Surrogate-model predictions

At the estimated r²SCAN+rVV10 level, P-3m1 Sm2O2S(01-11) on Pnma MoO3(100) shows an interfacial work of separation of 0.82 J m⁻².
According to estimated r²SCAN+rVV10, hexagonal LiPd(10-10) covered by hexagonal YSi2(10-10) has an interfacial work of separation of 3.2 J m⁻².
At the estimated r²SCAN+rVV10 level, monoclinic TiS3(001) covered by orthorhombic Mo2C(010) (remark: this method failed a lab check: work of separation) shows an interfacial work of separation of 2.16 J m⁻².
According to estimated r²SCAN+rVV10, Fd-3m ZrMo2(110) on I4/mmm Gd2BiO2(001) has an interfacial work of separation of 3.03 J m⁻².
According to estimated r²SCAN+rVV10, tetragonal FePd(101) covered by orthorhombic YGe(111) has an interfacial work of separation of 2.67 J m⁻².
According to estimated r²SCAN+rVV10, cubic MgSe2(110) covered by orthorhombic ZrSi2(010) (remark: this method failed a lab check: work of separation) has an interfacial work of separation of 2.44 J m⁻².
According to estimated r²SCAN+rVV10, orthorhombic AlGaN2(100) [wurtzite (11-20)] covered by orthorhombic Pd3B(001) (remark: this method failed a lab check: work of separation) has an interfacial work of separation of 2.35 J m⁻².
According to estimated r²SCAN+rVV10, Fd-3m LuRh2(110) on P63/mmc Ru(10-11) has an interfacial work of separation of 4.47 J m⁻².
At the estimated r²SCAN+rVV10 level, rhombohedral BaNiF6(11-20) covered by cubic Pb(110) (remark: this method failed a lab check: work of separation) shows an interfacial work of separation of 1.58 J m⁻².
According to estimated r²SCAN+rVV10, I4/mcm CoSn2(100) on I4/mcm Hf2Ge(112) has an interfacial work of separation of 2.94 J m⁻².
At the estimated r²SCAN+rVV10 level, orthorhombic Cu2HgSiSe4(010) covered by trigonal MgBr2(0001) shows an interfacial work of separation of 0.22 J m⁻².
According to estimated r²SCAN+rVV10, cubic ZnFe2O4(100) covered by cubic NaCl(100) has an interfacial work of separation of 0.57 J m⁻².
At the estimated r²SCAN+rVV10 level, orthorhombic Co2Si(100) covered by cubic CoAl(110) shows an interfacial work of separation of 4.12 J m⁻².
At the estimated r²SCAN+rVV10 level, tetragonal OsAl2(101) covered by cubic InAs(110) shows an interfacial work of separation of 1.94 J m⁻².
According to estimated r²SCAN+rVV10, orthorhombic ScGe(001) covered by cubic Ba3SnO(110) has an interfacial work of separation of 0.81 J m⁻².
At the estimated r²SCAN+rVV10 level, Sn-terminated Ti2SnC(0001) with a Ce(111) overlayer (remark: this method has passed no lab check, and failed one on pairs that react) shows an interfacial work of separation of 2.82 J m⁻².
At the estimated r²SCAN+rVV10 level, Pm-3m MgAu(110) on F-43m InP(110) (remark: this method failed a lab check: work of separation) shows an interfacial work of separation of 1.29 J m⁻².
According to estimated r²SCAN+rVV10, Fd-3m YPt2(111) on P42/mnm RuO2(101) has an interfacial work of separation of 3.92 J m⁻².
At the estimated r²SCAN+rVV10 level, tetragonal YB4(100) covered by cubic Pd(110) shows an interfacial work of separation of 4 J m⁻².
According to estimated r²SCAN+rVV10, cubic Cu3TaTe4(110) covered by rhombohedral RbHoSe2(10-14) has an interfacial work of separation of 0.5 J m⁻².
At the estimated r²SCAN+rVV10 level, rhombohedral CuInO2(11-20) covered by hexagonal MnBi(10-10) (remark: this method failed a lab check: work of separation) shows an interfacial work of separation of 1.14 J m⁻².
At the estimated r²SCAN+rVV10 level, orthorhombic ZnSiN2(010) covered by tetragonal CuBS2(101) shows an interfacial work of separation of 1.19 J m⁻².
At the estimated r²SCAN+rVV10 level, Ir(111) on LiYF4(112) (scheelite structure) (remark: this method failed a lab check: a work of adhesion's change between two substrates) shows an interfacial work of separation of 0.54 J m⁻².
At the estimated r²SCAN+rVV10 level, cubic Ca3SnO(100) covered by cubic TiW(100) [bcc (100)] (remark: this method failed a lab check: work of separation) shows an interfacial work of separation of 1.16 J m⁻².